Surrogate-model predictions

* alpha-quartz GeO2, lithium–fluorine defect pair (Li_Ge–F_i): ML-predicted HSE06 binding energy (positive if they attract) (Li_Ge(-1) + F_i(0) → Li_Ge–F_i(-1)) 1.68 eV
* hexagonal La2O3 (No. 164), germanium–indium defect pair (Ge_La–In_La): ML-estimated HSE06 binding energy (positive if they attract) (Ge_La(+1) + In_La(+1) → Ge_La–In_La(+2)) 0.34 eV
* 4H-SiC, magnesium–chlorine defect pair (Mg_Si–Cl_i): ML-predicted HSE06 binding energy (positive if they attract) (Mg_Si(-1) + Cl_i(+1) → Mg_Si–Cl_i(0)) 1.61 eV
* monoclinic Ga2O3, rhenium–manganese defect pair (Re_Ga–Mn_i): estimated HSE06 binding energy (positive if they attract) (Re_Ga(+1) + Mn_i(0) → Re_Ga–Mn_i(+1)) 0.62 eV